Estimates for ideal, clean interfaces

ML-estimated r²SCAN+rVV10 gives pyrite-type PdSb2(100) on top of cubic KZnF3(100) (remark: this method failed a lab check: work of separation) a W_sep of 0.44 J/m2.
ML-estimated r²SCAN+rVV10 gives hexagonal Ho(10-10) on top of orthorhombic VB(010) a W_sep of 3.9 J/m2.
ML-estimated r²SCAN+rVV10 predicts that D03 LaMg3(110) on top of tetragonal Si3Ge(110) [diamond structure (100)] (remark: this method failed a lab check: work of separation) has a W_sep of 2.4 J/m2.
ML-estimated r²SCAN+rVV10 gives CrB-type TaB(010) on top of hexagonal Mo2GaC(10-10) a W_sep of 4.95 J/m2.
ML-estimated r²SCAN+rVV10 predicts that cubic SnF3(100) on top of cubic ScNiSb(100) has a W_sep of 0.91 J/m2.
ML-estimated r²SCAN+rVV10 predicts that trigonal TiSe2(0001) on top of perovskite GdGaO3(110) (remark: this method failed a lab check: work of separation) has a W_sep of 0.57 J/m2.
ML-estimated r²SCAN+rVV10 gives monoclinic MoO2(100) on top of cubic ScNiBi(110) (remark: this method failed a lab check: work of separation) a W_sep of 1.6 J/m2.
ML-estimated r²SCAN+rVV10 predicts that tetragonal WSi2(001) on top of cubic Ca(110) has a W_sep of 2.6 J/m2.
ML-estimated r²SCAN+rVV10 gives antifluorite Ir2P(100) on top of cubic YPo(100) a W_sep of 3.06 J/m2.
ML-estimated r²SCAN+rVV10 predicts that P6/mmm YGa2(0001) on R-3m Ti8C5(0001) has a W_sep of 3.88 J/m2.
ML-estimated r²SCAN+rVV10 predicts that orthorhombic GeAsSe(001) on top of ferroelectric orthorhombic HfO2(100) has a W_sep of 0.47 J/m2.
ML-estimated r²SCAN+rVV10 gives monoclinic Ni3Sn4(001) on top of cubic YPt3(110) a W_sep of 3.34 J/m2.
ML-estimated r²SCAN+rVV10 predicts that monoclinic MoO2(010) on top of L12 HfIr3(111) has a W_sep of 2.9 J/m2.
ML-estimated r²SCAN+rVV10 gives Ti(0001) on Bi2O3(010) (bismite structure) (remark: this method failed a lab check: a work of adhesion's change between two substrates) a W_sep of 3.57 J/m2.
ML-estimated r²SCAN+rVV10 predicts that rhombohedral Ba2NF(01-12) on top of tetragonal TlInSe2(100) has a W_sep of 0.43 J/m2.
ML-estimated r²SCAN+rVV10 predicts that rock-salt PaAs(100) on top of defect chalcopyrite ZnIn2Se4(100) (remark: this method failed a lab check: work of separation) has a W_sep of 0.99 J/m2.
ML-estimated r²SCAN+rVV10 predicts that cubic TmAu(100) on top of orthorhombic W2C(010) has a W_sep of 3.98 J/m2.
ML-estimated r²SCAN+rVV10 predicts that rhombohedral As(0001) on top of hexagonal NiSb(10-11) has a W_sep of 1.18 J/m2.
ML-estimated r²SCAN+rVV10 gives Fm-3m HfC(100) on P63/m PrBr3(11-20) (remark: this method failed a lab check: work of separation) a W_sep of 0.33 J/m2.
ML-estimated r²SCAN+rVV10 predicts that orthorhombic PtGe(011) on top of monoclinic MoO2(100) has a W_sep of 1.08 J/m2.
ML-estimated r²SCAN+rVV10 predicts that LaAlO3(10−10) with a Ca(001) overlayer (remark: this method failed a lab check: a work of adhesion's change between two substrates) has a W_sep of 1.13 J/m2.
ML-estimated r²SCAN+rVV10 gives P4/mcc NbTe4(100) on P3221 CaIr2P2(10-10) (remark: this method failed a lab check: work of separation) a W_sep of 1.33 J/m2.
ML-estimated r²SCAN+rVV10 predicts that tetragonal Sn(110) on top of cubic Ca(100) has a W_sep of 1.84 J/m2.
ML-estimated r²SCAN+rVV10 gives cubic ScPt3(100) on top of α-NdB3O6(10-1) (remark: this method failed a lab check: work of separation) a W_sep of 1.21 J/m2.